Machine-learning estimates, not calculations

ML-estimated r2SCAN+rVV10 run on film of Ir(111) on Mo2N(100) (remark: this method has passed no lab check, and failed one on pairs that react) finished: work of separation = 4.2 J/m²
ML-estimated r2SCAN+rVV10 run on Pt2Si(101)/MgAg(111) stack finished: work of separation = 2.5 J/m²
ML-estimated r2SCAN+rVV10 run on Hf3Ge2(110)/YNi2(110) stack finished: work of separation = 4.1 J/m²
ML-estimated r2SCAN+rVV10 run on film of Mg(0001) on W2C(111) (remark: this method has passed no lab check, and failed one on pairs that react) finished: work of separation = 2.5 J/m²
ML-estimated r2SCAN+rVV10 run on TaIr3(100)/Cu3Au(111) stack finished: work of separation = 4.1 J/m²
ML-estimated r2SCAN+rVV10 run on PbS(100)/BaHfN2(001) stack finished: work of separation = 1 J/m²
ML-estimated r2SCAN+rVV10 run on NbFeSb(110)/Cu3NbSe4(110) stack finished: work of separation = 1.6 J/m²
ML-estimated r2SCAN+rVV10 run on Rb2Se(110)/BaMgF4(010) stack finished: work of separation = 0.6 J/m²
ML-estimated r2SCAN+rVV10 run on TiAl3(001)/Co2Si(001) stack finished: work of separation = 4.1 J/m²
ML-estimated r2SCAN+rVV10 run on CuAu(101) on TaN-ended Ta2N(11−21) (ε-Fe2N structure) (remark: this method has passed no lab check, and failed one on pairs that react) finished: work of separation = 3.1 J/m²
ML-estimated r2SCAN+rVV10 run on Dy(0001)/Rb2Se(111) stack (remark: this method failed a lab check: work of separation) finished: work of separation = 0.5 J/m²
ML-estimated r2SCAN+rVV10 run on CdGeAs2(100)/LaOBr(001) stack finished: work of separation = 0.3 J/m²
ML-estimated r2SCAN+rVV10 run on PdTe(10-10)/TaB(010) stack finished: work of separation = 3.5 J/m²
ML-estimated r2SCAN+rVV10 run on NbGe2(0001)/Al(111) stack finished: work of separation = 2.9 J/m²
ML-estimated r2SCAN+rVV10 run on LaNi2(111)/Ti3AlC(111) stack finished: work of separation = 3 J/m²
ML-estimated r2SCAN+rVV10 run on P-421m BaSe3(100) on Fm-3m SrF2(111) finished: work of separation = 0.4 J/m²
ML-estimated r2SCAN+rVV10 run on film of Ga(010) on α-silicon nitride-type Si3N4(10−10) (remark: this method failed its lab check) finished: work of separation = 2.1 J/m²
ML-estimated r2SCAN+rVV10 run on NbP(103)/LiGa(111) stack finished: work of separation = 1.4 J/m²
ML-estimated r2SCAN+rVV10 run on ScSi(001)/Zr5Te4(110) stack finished: work of separation = 1.3 J/m²
ML-estimated r2SCAN+rVV10 run on CuPd(110) on YTaO4(−111) (M′-fergusonite structure) (remark: this method failed a lab check: a work of adhesion's change between two substrates) finished: work of separation = 1 J/m²
ML-estimated r2SCAN+rVV10 run on La2Hf2O7(110)/LaGaO3(001) stack finished: work of separation = 1.1 J/m²
ML-estimated r2SCAN+rVV10 run on ScAl3(100)/TiNiSn(110) stack (remark: this method failed a lab check: work of separation) finished: work of separation = 2.9 J/m²
ML-estimated r2SCAN+rVV10 run on PbSe(111)/MgBr2(0001) stack finished: work of separation = 0.2 J/m²
ML-estimated r2SCAN+rVV10 run on HfS2(0001)/Sb2Te3(0001) stack finished: work of separation = 0.2 J/m²
ML-estimated r2SCAN+rVV10 run on Pm-3m FeRh(100) on I4/mcm Cr5B3(112) finished: work of separation = 5.4 J/m²
ML-estimated r2SCAN+rVV10 run on Li(110)/PbSe(100) stack (remark: this method failed a lab check: work of separation) finished: work of separation = 1.2 J/m²
ML-estimated r2SCAN+rVV10 run on t-HfO2(101)/MgPdF6(0001) stack finished: work of separation = 0.8 J/m²
ML-estimated r2SCAN+rVV10 run on TiB(101)/hexagonal La(0001) stack finished: work of separation = 2.9 J/m²
ML-estimated r2SCAN+rVV10 run on TaSi2(10-10)/MgWO4(010) stack (remark: this method failed a lab check: work of separation) finished: work of separation = 1.2 J/m²
ML-estimated r2SCAN+rVV10 run on HfH2(101)/MnPt(001) stack finished: work of separation = 3.2 J/m²
ML-estimated r2SCAN+rVV10 run on Hf5Si3(0001)/CaMg2Bi2(0001) stack (remark: this method failed a lab check: work of separation) finished: work of separation = 2.5 J/m²
ML-estimated r2SCAN+rVV10 run on P63/mmc Mg(10-10) on Fm-3m DyH2(111) finished: work of separation = 1.1 J/m²